Approximate values from a learned model for known or invented materials:

1. (001)-oriented Ti2AuAl3 surface (space group I4/mmm, #139): ML-DFT-r2SCAN r2SCAN Ead(CO) -1.17 eV
2. Ca3Pd4Si4 (space group Immm), (112) surface: ML-RPBE H adsorption energy (RPBE) -0.29 eV
3. (001)-oriented LaMg6Si2 surface (space group P4/mmm, #123): an ML model of the study of adsorption in HSE06+D4 (starting from r2SCAN's structures) hydrogen adsorption energy E_ads at the HSE06-D4 level -0.34 eV
4. (001)-oriented Ti2NbFe2 surface (space group I4/mmm, #139): an ML model of the study of adsorption in HSE06 (starting from r2SCAN's structures) adsorption energy E_ads of N at the HSE06 level -3.13 eV
5. (0001)-oriented Ba3P2Se8 surface (space group P-3m1, #164): an ML model of the study of adsorption in HSE06 (starting from r2SCAN's structures) HSE06 adsorption energy of OH 1.01 eV
6. (100)-oriented low-temperature orthorhombic La2NiO4 surface: ML-RPBE H adsorption energy (RPBE) -0.10 eV
7. (01-12)-oriented ordered GaP0.5As0.5 surface (space group R32, #155): an ML model of the study of adsorption in HSE06 (starting from r2SCAN+rVV10's structures) adsorption energy E_ads of S at the HSE06 level -0.11 eV
8. PdSi (space group Pnma), (011) surface: ML-RPBE C adsorption energy (RPBE) 3.38 eV
9. (010)-oriented Zn2AlTe3 surface (space group Pc, #7): an ML model of the study of adsorption in HSE06 (starting from r2SCAN's structures) adsorption energy E_ads of H at the HSE06 level 0.80 eV
10. (001)-oriented Mn2FeCa4Sn surface (space group Pmmn, #59): ML-BEEF-vdW, on RPBE's structures adsorption energy ΔE_O calculated with the BEEF-vdW functional -2.30 eV
11. (100)-oriented YIrPdIn surface (space group I-4m2, #119): ML-DFT-r2SCAN r2SCAN Ead(NH3) -0.93 eV
12. (011)-oriented Ni4BP3 surface (space group Pm, #6): an ML model of the study of adsorption in HSE06+D4 (starting from r2SCAN's structures) E_ads of CO (HSE06+D4) -1.07 eV